| Crystal | Symmetry | System | Theory | Remark | Result |
|---|---|---|---|---|---|
| Ca2SiO4 | Pnma | interstitial O, in the growth that favours it most | ML-r²SCAN with HSE06 band edges | further charges may be stable | formation energy with Fermi level in mid gap 2.00 eV |
| Ag4CuCl5 | No. 160 | - | ML-r²SCAN+rVV10 | - | hole mass 2.40 m_e |
| TmNiCuSi2 | I-4m2 | - | ML-r2SCAN meta-GGA | - | resistivity at 300 K 10.2 μΩ cm |
| amorphous As77Ti23 oxide | - | - | ML-r2SCAN meta-GGA | a learned potential made the glass | formation energy -2.08 eV/atom |
| film of ZrW on amorphous HfO2 | - | - | ML-r2SCAN meta-GGA | a learned potential made the glass | unrelaxed work of separation 3.37 J/m² |
| Mg9Hg3As4P4 | C2221 | - | ML-r2SCAN meta-GGA | - | electronic permittivity 10.1 |
| In2AsP | I-42d | (105) surface, from the bulk band edges | ML-r²SCAN+rVV10 | - | ionization potential 5.16 eV |
| Si0.86Y0.14OxNy glass (N/(N+O) = 0.22) | - | - | ML-r2SCAN meta-GGA | a learned potential made the glass | formation energy -2.54 eV/atom |
| Sn0.52Si0.43La0.05O1.975 glass | - | - | ML-r²SCAN with HSE06's shift | a learned potential made the glass; this method failed a lab check | predicted Tauc gap 3.52 eV |
| STeO6 | No. 148 | - | ML-HSE06 hybrid DFT | - | electronic permittivity 4.18 |
| amorphous (SiO2)0.857(Al2O3)0.074(Y2O3)0.069 | - | - | ML-r2SCAN meta-GGA | a learned potential made the glass | formation energy -3.03 eV/atom |
| amorphous Sb12Ge9Si63Se16 | - | - | an ML model of a learned potential | - | density 4.02 g/cm³ |
| Sr2NdTa3O11 | No. 71 | Nd_Sr + Sr_Nd antisite pair, charge: 0 | ML-r2SCAN meta-GGA | - | energy to exchange two nearby atoms 0.10 eV |
| NaGeO2 | C2/m | - | ML-r²SCAN+U | without LO-TO splitting | highest zone-center phonon frequency 792 cm⁻¹ |
| YGa0.75Sc0.25O3–LaAl0.75Ga0.25O3 heterointerface, (001) orientation, at the in-plane lattice constant of YGa0.75Sc0.25O3 | - | - | an ML model of a dielectric-dependent hybrid+SOC | this method failed a lab check | hole barrier from the first layer into the second -0.16 eV |
| Pb0.62Si0.38O1.38 glass | - | - | ML-r²SCAN+rVV10 | a learned potential made the glass | Young's modulus 38.7 GPa |
| Sr2InAsS5 | No. 185 | - | ML-r²SCAN+rVV10 | - | bulk modulus 42.8 GPa |
| F-43m ZnS (110) contacted by R-3m PtCoO2 (01-12) | - | - | ML-r²SCAN+rVV10 with HSE06 band edges | this method failed a lab check | electron barrier 1.67 eV |
| Tc2Be17 | R-3m | - | ML-r2SCAN meta-GGA | - | bulk modulus 148 GPa |
| Sc3Zr2C5(010) slab | No. 12 | - | ML-r2SCAN meta-GGA | - | work function 3.47 eV |
| MnTaV2O8 | Cmmm | temperature: 300 | ML-r2SCAN meta-GGA | - | mean lattice thermal conductivity with one isotope of each element at 300 K by the Boltzmann equation in r2SCAN 7.5 W/(m K) |
| Zr3SiO8 | No. 121 | Nb-on-Zr substitution (Nb_Zr) | ML-HSE06 hybrid DFT | further charges may be stable | transition level above valence band (+1/0) 3.79 eV |
| BaLa2ZnS5 | No. 140 | H interstitial defect (H_i), optimal growth conditions for forming the defect | ML-r²SCAN with HSE06 band edges | further charges may be stable | formation energy with Fermi level in mid gap 1.12 eV |
| monolayer α-In2Se3 (tetrahedral In down) on As(0001) | - | - | ML-r²SCAN+rVV10 with HSE06 band edges | this method failed a lab check | electron barrier 0.57 eV |